# Estimates from a network trained on simulations for possibly hypothetical materials (not simulated directly)

[an ML model of a dielectric-dependent hybrid + spin-orbit coupling] PbTiO3/AgTaO3 interface on NdGaO3(001) (remark: this method failed a lab check): band offset VBM(PbTiO3) − VBM(AgTaO3) = 0.53 eV
[an ML model of a dielectric-dependent hybrid + spin-orbit coupling] BaSnO3/SrZrO3 interface on KTaO3(001) (remark: this method failed a lab check): band offset VBM(BaSnO3) − VBM(SrZrO3) = -0.16 eV
[an ML model of a dielectric-dependent hybrid + spin-orbit coupling] Sr0.5Pb0.5Zr0.25Ti0.75O3/Ba0.5Sr0.5TiO3 interface on BaTiO3(001) (remark: this method failed a lab check): band offset VBM(Sr0.5Pb0.5Zr0.25Ti0.75O3) − VBM(Ba0.5Sr0.5TiO3) = 0.59 eV
[an ML model of a dielectric-dependent hybrid + spin-orbit coupling] CaSnO3/SrTi0.75Ge0.25O3 interface on KTa0.5Nb0.5O3(001) (remark: this method failed a lab check): band offset VBM(CaSnO3) − VBM(SrTi0.75Ge0.25O3) = -1.03 eV